ML-DFT-r2SCAN gives ZrSc2CdFe2Se3S6 (space group P-1) a r2SCAN-calculated ε_inf of 9.0.
ML-DFT-r2SCAN gives dilute-limit In incorporation in Pt (space group #225) a ΔH_sol (elemental solute reference) of -1.69 eV.
ML-r2SCAN+rVV10 with HSE06 band edges predicts that tetragonal TiSb2(101) deposited on monoclinic Gd3BiO3(20-1) (remark: this method failed a lab check; 4f levels left out) has a Schottky barrier to the conduction band of 0.88 eV.
ML-r2SCAN+rVV10 predicts that CrGe8SW3Zr3 (space group #187) has a formation energy from the elements of -0.38 eV per atom.
ML-r2SCAN+rVV10 predicts that the As4Ga2HgSi(110) surface (space group #121) has an ionization potential (IP) of 5.24 eV.
ML-r2SCAN+rVV10 predicts that amorphous silicon phosphorus yttrium oxide (Si0.49P0.46Y0.05O2.205) (remark: a learned potential made the glass) has a formation energy of -2.69 eV per atom.
ML-DFT-r2SCAN gives a neutral vacancy on the barium sublattice in Ba2CuPd2 (space group #15) (Ba-rich) a defect formation enthalpy ΔH_f of 1.81 eV.
ML-DD-r2SCANH with spin-orbit coupling predicts that Cd3MgSc4 (space group #115) has a predicted E_g of 0.51 eV.
ML-DFT-r2SCAN predicts that Mo3Sb on amorphous HfO2 (remark: a learned potential made the glass; this method failed a lab check) has an effective work function of 4.12 eV.
ML-r2SCAN+rVV10 predicts that amorphous Ta-Hf-O (cation ratio Ta:Hf = 82:18) (remark: a learned potential made the glass) has a density (d) of 7.83 g/cm³.
ML-DFT-r2SCAN predicts that CeIr6Np2 (space group #6) has a formation energy from the elements of -0.72 eV per atom.
ML-r2SCAN+rVV10 gives amorphous Se-Ta-Ga-Ge (24 at.% Ta, 23 at.% Ga and 5 at.% Ge, balance Se) (remark: a learned potential made the glass) a formation energy of -0.57 eV per atom.
ML-GW (G₀W₀@r2SCAN) predicts that LiCl·H2S (space group #63) has a predicted E_g of 7.26 eV.
ML-DFT-r2SCAN gives F3La (space group #194) an optical dielectric constant of 2.77.
ML-DFT-r2SCAN predicts that O8Sn3Ti (space group #65) (temperature: 300) has a mean κ_lat at 300 K with no phonon–isotope scattering (r2SCAN phonon BTE) of 24.7 W/m·K.
ML-r2SCAN+rVV10 gives a neutral Se vacancy in CuMg2GaSe4 (space group I-42m) (Se-rich) a defect formation enthalpy ΔH_f of 3.53 eV.
ML-r2SCAN with HSE06's shift gives amorphous Sn13Al65Se22 (remark: a learned potential made the glass; this method failed a lab check) a predicted Tauc band gap of 1.38 eV.
ML-r2SCAN+rVV10 gives amorphous bismuth yttrium hafnium oxide (Bi0.62Y0.22Hf0.16O1.58) (remark: a learned potential made the glass) a formation energy of -2.30 eV per atom.
ML-DFT-HSE06 gives Zr on Y's site in YNbO4 (space group C2/c) (remark: further charges may be stable) a (+/0) defect level above the top of the valence band of 4.34 eV.
ML-r2SCAN+rVV10 gives tetragonal Cu2CdSiTe4(110) grown on orthorhombic Sr3Sn2O7(100) (remark: this method failed a lab check) a work per unit area to separate the interface into two free surfaces of 0.55 J/m2.
ML-r2SCAN+U gives CdH6Rb3 (space group #166) an electron effective mass of 1.03 m0.
ML-DFT-r2SCAN gives a neutral vacancy on the cadmium sublattice in AuCdEu (space group #62) (Cd-rich) a defect formation enthalpy ΔH_f of 1.22 eV.
ML-r2SCAN+D3 gives amorphous Se-Ga-Te (23 at.% Ga and 20 at.% Te, balance Se) (remark: a learned potential made the glass) a predicted band gap excluding tail states of 1.17 eV.
ML-DFT-r2SCAN gives crystalline MoNi on amorphous ZrO2 (remark: a learned potential made the glass; this method failed a lab check) an effective work function of 4.11 eV.
ML-DFT-r2SCAN gives AuCu4HfO8 (space group #119) a shear modulus μ of 54 GPa.
ML-r2SCAN with HSE06 band edges gives a vacancy on the chlorine sublattice in ClOSc (space group #129) (remark: further charges may be stable) a (0/−) defect level above the top of the valence band of 5.10 eV.
ML-r2SCAN+rVV10 gives the MgSSe2Zn2(100) surface (space group #36) an ionization potential (IP) of 6.50 eV.
ML-r2SCAN+rVV10 gives LiPa3Rb2S8 (space group #1) an electron effective mass of 11.1 m0.
ML-DFT-HSE06 predicts that Ti27Fe4Pt21N7 (space group Pm-3m) has a predicted E_g of 0.00 eV.
ML-DFT-r2SCAN gives amorphous SiO2/HfO2 with a mixed-oxide dipole layer (75% Al, 25% V) (remark: a learned potential made the glass; this method failed a lab check; the HfO2 is largely crystalline) a ΔV_T of 0.123 V.
ML-r2SCAN+rVV10 predicts that the Ni–Ge antisite pair in GeNi3O (space group #221) (charge: 0) has an E_f (close antisite pair) of 1.82 eV.
ML-DFT-r2SCAN predicts that the Ni–Si antisite pair in Ni2Si (space group #139) (charge: 0) has an E_f (close antisite pair) of 2.26 eV.